Values estimated by a neural network for materials that may not exist (not simulated directly).

When ReAlGe [I4mm] is calculated with ML-r²SCAN, the mean linear CTE at 300 K is 6.8 10⁻⁶/K.
When Ge/Zn0.375Cd0.625S on AlAs0.5625P0.4375(001) is calculated with ML-HSE06 + SOC (remark: this method failed a lab check), the CBO (Zn$_{0.375}$Cd$_{0.625}$S − Ge) is -0.38 eV.
When the (0 1 0) face of In$_2$SnSe$_3$ (indium tin selenide) [P2$_1$/m] is calculated with ML-r2SCAN+rVV10, the ionization potential is 5.09 eV.
When ScRh/GaN(0001) is calculated with ML-r²SCAN, the areal energy density of the interface is 1.24 J m-2.
We ran ML-r²SCAN on the (20$\bar{2}$1) face of ZrCuAu intermetallic [P$\bar{6}$m2] and found that its electron work function is 4.02 eV.
We ran ML-r2SCAN+rVV10 with HSE06 band edges on R-3m CaCN2(01-12) on P3121 BaZnO2(10-10) and found that its VBO (CaCN$_2$ − BaZnO$_2$) is 0.57 eV.
We ran ML-r2SCAN+rVV10 on IrO$_3$ (iridium oxide) [R$\bar{3}$c] and found that its K$_0$ is 130 GPa.
We ran ML-HSE06 on the point defect $\mathrm{Sb_{Si}}$ in chalcopyrite MgSiSb$_2$ (remark: further charges may be stable) and found that its (+/0) thermodynamic transition level above the valence band edge is 1.00 eV.
When Mg on Li's site in KLi4NbO5 [P-1] is calculated with ML-r2SCAN with HSE06 band edges (remark: further charges may be stable), the (+/0) thermodynamic transition level above the valence band edge is 4.70 eV.
We ran ML-r²SCAN on ordered Mg$_{0.75}$Zn$_{0.25}$Se (1 0 2) [I$\bar{4}$2m] and found that its ionization potential is 6.37 eV.
When melt-quenched amorphous Ga$_{67}$Ni$_{25}$O$_8$ (density 2.374 g/cm³) is calculated with ML-r²SCAN (remark: a learned potential made the glass), the ε$_s$ is 17.8.
We ran ML-RPBE on the (1 1 $\bar{1}$) face of Ba$_7$Pt$_5$ intermetallic [C2/m] and found that its H adsorption energy (RPBE) is -0.37 eV.
We ran ML-optB86b-vdW on P₂TeSeS [P1̄, no. 2] and found that its E$_f$ is -0.02 eV atom⁻¹.
We ran ML-r²SCAN on the (010) surface of RbCu2H3P2O8F2 [C2/m] and found that its ionization potential is 6.15 eV.
When CaRhIn6 [P4/mmm] is calculated with ML-r²SCAN, the predicted electronic band gap is 0.00 eV.
When MnHf15O32 [P1] is calculated with ML-r2SCAN and HSE06, the low-frequency dielectric constant is 17.8.